Output of a DFT surrogate for known or invented materials (not simulated directly):

We ran ML-r²SCAN with HSE06's shift on amorphous As24Se58Te18 (remark: a learned potential made the glass; this method failed a lab check) and found that its estimated optical band gap (Tauc) is 1.15 eV.

We ran ML-r²SCAN with HSE06's shift on a-Y₀.₅Si₀.₄₇Al₀.₀₃O₁.₇₃ (remark: a learned potential made the glass; this method failed a lab check) and found that its estimated optical band gap (Tauc) is 6.23 eV.